Surrogate-model predictions

formula & functional & remark & work of separation [J/m²] \\
\hline
Pt3Te4 (0001) [R-3m] on top of Ti6O (10-10) [P-31c] & estimated r²SCAN+rVV10 & - & 2.7 \\
W (110) [Im-3m] on top of Pt3Ge (112) [I4/mcm] & estimated r²SCAN+rVV10 & - & 4.9 \\
interface between Ag (111) and GaPO4 (01−12) (berlinite type) & estimated r²SCAN+rVV10 & this method failed a lab check: a work of adhesion's change between two substrates & 0.4 \\
PtSn2 (110) [Fm-3m] on top of V2O5 (001) [P2_1/m] & estimated r²SCAN+rVV10 & this method failed a lab check: work of separation & 0.7 \\
Pa-3 CuS2(110) on P63/mmc InGaO3(0001) & estimated r²SCAN+rVV10 & this method failed a lab check: work of separation & 0.8 \\
interface between Ir (111) and B-terminated MgB2 (10−14) (aluminium diboride type) & estimated r²SCAN+rVV10 & this method has passed no lab check, and failed one on pairs that react & 3.6 \\
Li (100) [Im-3m] on top of TbAs (100) [Fm-3m] & estimated r²SCAN+rVV10 & - & 1.4 \\
CoAl(110) on NiGe(011) (MnP structure) & estimated r²SCAN+rVV10 & this method has passed no lab check, and failed one on pairs that react & 2.7 \\
Pm-3m ScRh3(111) on Fm-3m DyH2(111) & estimated r²SCAN+rVV10 & - & 2.6 \\
CoPt (001) [P4/mmm] on top of NdOBr (001) [P4/nmm] & estimated r²SCAN+rVV10 & this method failed a lab check: work of separation & 0.6 \\
Sr(001) on ZrSi2(001) (C49 structure) & estimated r²SCAN+rVV10 & this method has passed no lab check, and failed one on pairs that react & 1.5 \\
P-3m1 PtTe2(0001) on R-3m AgScO2(0001) & estimated r²SCAN+rVV10 & this method failed a lab check: work of separation & 1.1 \\
ZrTe (10-11) [P-6m2] on top of BaAu2P4 (001) [Fddd] & estimated r²SCAN+rVV10 & this method failed a lab check: work of separation & 2.5 \\
ZrH2 (101) [I4/mmm] on top of Si3Ge (210) [P-4m2] [diamond structure (310)] & estimated r²SCAN+rVV10 & this method failed a lab check: work of separation & 1.9 \\
LaPt2 (110) [Fd-3m] on top of CuBSe2 (101) [I-42d] & estimated r²SCAN+rVV10 & this method failed a lab check: work of separation & 1.9 \\
YSi2 (103) [I4_1/amd] on top of AgCu2PS4 (110) [Pmn2_1] & estimated r²SCAN+rVV10 & this method failed a lab check: work of separation & 0.8 \\
BaI2 (001) [Pnma] on top of NaNO3 (0001) [R-3c] & estimated r²SCAN+rVV10 & - & 0.5 \\
ZrIr3 (100) [Pm-3m] on top of NdS2 (100) [P2_1/c] & estimated r²SCAN+rVV10 & this method failed a lab check: work of separation & 2.9 \\
YSi (010) [Cmcm] on top of SnS (100) [Pnma] & estimated r²SCAN+rVV10 & this method failed a lab check: work of separation & 1.3 \\
LaSn3 (110) [Pm-3m] on top of KMgF3 (100) [Pm-3m] & estimated r²SCAN+rVV10 & this method failed a lab check: work of separation & 0.6 \\
TiSe2 (0001) [P-3m1] on top of In (101) [I4/mmm] & estimated r²SCAN+rVV10 & - & 0.6 \\
VB (010) [Cmcm] on top of V3B2 (110) [P4/mbm] & estimated r²SCAN+rVV10 & - & 5.5 \\
Fm-3m HfN(100) on P-3m1 Zr5Te6(11-20) & estimated r²SCAN+rVV10 & - & 1.7 \\
interface between In (101) and PbO (001) (litharge type) & estimated r²SCAN+rVV10 & this method failed a lab check: a work of adhesion's change between two substrates & 0.4 \\